Approximate values: calculated results with some random noise added.

In the approximate HSE06 description of the vacancy–nitrogen complex (VAl–NO) in θ-alumina (C2/m, #12) (remark: N_O–v_Al(+2) can rearrange into a lower defect; N_O–v_Al can rearrange into a lower defect), the transition level ε(2+/+) measured down from the CBM is about 4.40 eV.
If approximate HSE06 is used for the manganese–beryllium complex (MnGa–BeGa) in gallium nitride, the resulting transition level ε(0/-) measured down from the CBM is 1.3 eV.
If approximate HSE06 is used for the vacancy–silicon complex (VO–SiSc) in C-type scandium oxide, the resulting transition level ε(2+/+) measured down from the CBM is about 1.3 eV.
Going by approximate HSE06, the transition level ε(2+/+) measured down from the CBM for Mg on Ti's site in anatase TiO2 (I41/amd) (remark: the host may rearrange around Mg_Ti(+2); the host may rearrange around Mg_Ti(+1)) should be about 3.1 eV.
The predicted transition level ε(0/-) measured down from the CBM for Mg on C's site next to a vacancy of C in C (Fd-3m), using approximate HSE06, is about 2.43 eV.
Result for the gallium–carbon complex (GaAl–CO) in α-alumina, approximate HSE06 level, transition level ε(0/-) measured down from the CBM: about 5.13 eV.
At the approximate HSE06 level, the donor ionization energy (+/0) for the oxygen–tin complex (O_i–Sn_Si) in α-quartz silica is about 5.87 eV.
Our approximate HSE06 estimate of the transition level ε(0/-) measured down from the CBM for Fe on Ga's site next to Li on Ga's site in beta-Ga2O3 (C2/m) is 3.46 eV.
